Compound	Functional	Interface energy [J/m²]
HfNi2Si2 on InP(110)	ML-r²SCAN	1.0